Machine-learning estimates for materials that may not exist (not calculations)

Task: estimate the ML-r²SCAN result for tetragonal Mg2SnGeP4 (I-4) (at 300 K).
Answer: percent of heat-carrying phonon scattering due to four-phonon processes 7.0

Q: What does ML-r²SCAN give for trigonal Tl2Ga4O9 (P3c1) (at 300 K)?
A: The percent of heat-carrying phonon scattering due to four-phonon processes is 9.4.